Machine-learning estimates, not calculations

{"compound": "garnet Y3Al5O12", "system": "diffusion of O-site As via O vacancies, -1 charge state", "method": "ML-estimated r²SCAN", "migration barrier [eV]": 3.61}
{"compound": "GaP", "space_group": "F-43m", "system": "As migration by the interstitial mechanism, zinc-blende, charge +1", "method": "ML-predicted r²SCAN", "migration barrier [eV]": 0.7}
{"compound": "WS2", "space_group": "P63/mmc", "system": "Ca migration by the interstitial mechanism, bulk 2H, charge +2", "method": "ML-estimated r²SCAN", "migration barrier [eV]": 1.28}
{"compound": "diamond-cubic elemental silicon", "system": "diffusion of Si-site Ga via Si vacancies, +1 charge state", "method": "surrogate r²SCAN", "migration barrier [eV]": 1.4}